Predictions of a model fitted to DFT for known or invented materials (not simulated directly)

ML-r2SCAN with HSE06 band edges run on NiSb/GaAs(110) contact (remark: this method failed a lab check) finished: electron Schottky barrier = 0.70 eV
ML-r2SCAN with HSE06 band edges run on YCu2 on β-Ga2O3(001) (remark: this method failed a lab check) finished: electron Schottky barrier = -0.04 eV
ML-r2SCAN with HSE06 band edges run on VIr₃/3C-SiC(001) contact (remark: this method failed a lab check) finished: electron Schottky barrier = 0.76 eV
ML-r2SCAN with HSE06 band edges run on HfNi2Si2 on Ga2AsP(001) (remark: this method failed a lab check) finished: electron Schottky barrier = 1.11 eV